ML estimates for possibly hypothetical materials (not calculations)

Si0.625Ge0.375/Si0.34375Ge0.65625 heterojunction (substrate: Si0.75Ge0.25(001)); ML-HSE06 + SOC (remark: this method failed a lab check); valence band offset (first layer relative to the second layer): -0.30 eV
In0.9375Al0.0625P/GaAs0.8125P0.1875 heterojunction (substrate: ZnSe(001)); ML-HSE06 + SOC (remark: this method failed a lab check); valence band offset (first layer relative to the second layer): -0.29 eV
AlAs0.6875P0.3125/AlP0.9375Sb0.0625 heterojunction (substrate: GaAs(001)); ML-HSE06 + SOC (remark: this method failed a lab check); valence band offset (first layer relative to the second layer): -0.01 eV
GaAs0.6875P0.3125/In0.5625Al0.4375P heterojunction (substrate: Ge(001)); ML-HSE06 + SOC (remark: this method failed a lab check); valence band offset (first layer relative to the second layer): 0.63 eV
In0.125Ga0.875As0.8125P0.1875/GaSb heterojunction (substrate: GaAs(001)); ML-HSE06 + SOC (remark: this method failed a lab check); valence band offset (first layer relative to the second layer): -1.17 eV
GaAs/Al0.9375Ga0.0625As0.6875P0.3125 heterojunction (substrate: GaAs(001)); ML-HSE06 + SOC (remark: this method failed a lab check); valence band offset (first layer relative to the second layer): 0.66 eV
AlAs0.375Sb0.625/In0.4375Ga0.5625As on Si0.625Ge0.375(001); ML-HSE06 + SOC (remark: this method failed a lab check); valence band offset (first layer relative to the second layer): 0.23 eV
Si0.625Ge0.375/Si0.875Ge0.125 heterojunction (substrate: Ge(110)); ML-HSE06 + SOC (remark: this method failed a lab check); valence band offset (first layer relative to the second layer): 0.13 eV
InAs0.125P0.875/In0.875Al0.125As on InP(110); ML-HSE06 + SOC (remark: this method failed a lab check); valence band offset (first layer relative to the second layer): -0.44 eV
In0.25Ga0.75As/Al0.9375Ga0.0625As heterojunction (substrate: InP(001)); ML-HSE06 + SOC (remark: this method failed a lab check); valence band offset (first layer relative to the second layer): 0.45 eV
Hg0.125Mg0.875S/In0.1875Al0.8125As0.4375Sb0.5625 heterojunction (substrate: AlP0.75Sb0.25(001)); ML-HSE06 + SOC (remark: this method failed a lab check); valence band offset (first layer relative to the second layer): -2.44 eV
Zn0.5625Mg0.4375Te/In0.8125Ga0.1875As on InAs0.0625P0.9375(001); ML-HSE06 + SOC (remark: this method failed a lab check); valence band offset (first layer relative to the second layer): -0.20 eV